Neural-network predictions (not first-principles results):

ML-r²SCAN run on NiZn3 in P4/mmm, No. 123 finished: first (lowest) plasmon energy = 14 eV
ML-r²SCAN run on SrMgSn in P4/nmm, No. 129 finished: first (lowest) plasmon energy = 11 eV
ML-r²SCAN run on SrCaMgIn in F-43m, No. 216 finished: first (lowest) plasmon energy = 10 eV
ML-r²SCAN run on ScCu6Ga in Amm2, No. 38 finished: first (lowest) plasmon energy = 14 eV
ML-r²SCAN run on Tm2AuAl7 in P4mm finished: first (lowest) plasmon energy = 15 eV
ML-r²SCAN run on Sc6Zn6Ni8Sn3Au4 in Cmc21 finished: first (lowest) plasmon energy = 13 eV
ML-r²SCAN run on Zr4IrCu in Cmmm finished: first (lowest) plasmon energy = 15 eV
ML-r²SCAN run on CuZrSn in I4/mmm, No. 139 finished: first (lowest) plasmon energy = 15 eV
ML-r²SCAN run on Y2Pt4CuAl3 in P-4m2 finished: first (lowest) plasmon energy = 15 eV
ML-r²SCAN run on Sc3Cu2Sn2Pd in P-62m, No. 189 finished: first (lowest) plasmon energy = 14 eV
ML-r²SCAN run on Ta5Sn2B in I4/mcm, No. 140 finished: first (lowest) plasmon energy = 20 eV
ML-r²SCAN run on Ti4AlIn in C2/m finished: first (lowest) plasmon energy = 16 eV
ML-r²SCAN run on AsIr2OsRh4 in R-3m, No. 166 finished: first (lowest) plasmon energy = 19 eV
ML-r²SCAN run on ScRuAl2 in Cmcm, No. 63 finished: first (lowest) plasmon energy = 17 eV
ML-r²SCAN run on BaZn3Al4 in P4/mmm, No. 123 finished: first (lowest) plasmon energy = 12 eV
ML-r²SCAN+rVV10 run on Sb8CuTe4Se3 in R-3m, No. 166 finished: first (lowest) plasmon energy = 16 eV
ML-r²SCAN run on Mg3CuAl4 in Pmmn, No. 59 finished: first (lowest) plasmon energy = 14 eV
ML-r²SCAN run on Sc3SbTe2 in R-3m, No. 166 finished: first (lowest) plasmon energy = 16 eV
ML-r²SCAN run on Zr6AgZn in I-4m2 finished: first (lowest) plasmon energy = 15 eV
ML-r²SCAN run on LaY6As3P in P-6m2, No. 187 finished: first (lowest) plasmon energy = 15 eV
ML-r²SCAN run on La3Ga3Fe2Ru6Pt in Amm2, No. 38 finished: first (lowest) plasmon energy = 13 eV
ML-r²SCAN run on Y5Mg5V2Ge12 in P4/nmm, No. 129 finished: first (lowest) plasmon energy = 16 eV
ML-r²SCAN run on HfNi4Mg2Al in R-3m, No. 166 finished: first (lowest) plasmon energy = 15 eV
ML-r²SCAN run on YPGe in P63/mmc finished: first (lowest) plasmon energy = 16 eV
ML-r²SCAN run on Ca6ZnSb in Amm2 finished: first (lowest) plasmon energy = 10 eV
ML-r²SCAN run on Ir2SiZn9 in P4/mmm, No. 123 finished: first (lowest) plasmon energy = 16 eV
ML-r²SCAN run on Ag8Ir2Bi3 in Cmmm, No. 65 finished: first (lowest) plasmon energy = 11 eV
ML-r²SCAN run on Zn15Co12Ag2Bi in Pmn2_1, No. 31 finished: first (lowest) plasmon energy = 13 eV
ML-r²SCAN run on Mg4Pt2Sb3 in C2/m, No. 12 finished: first (lowest) plasmon energy = 15 eV
ML-r²SCAN run on Sr2Si3Ge in Pnma, No. 62 finished: first (lowest) plasmon energy = 13 eV
ML-r²SCAN run on La9Zr4In6Ga3 in Fm-3m, No. 225 finished: first (lowest) plasmon energy = 12 eV
ML-r²SCAN run on BaMgAuAl2 in Imm2, No. 44 finished: first (lowest) plasmon energy = 11 eV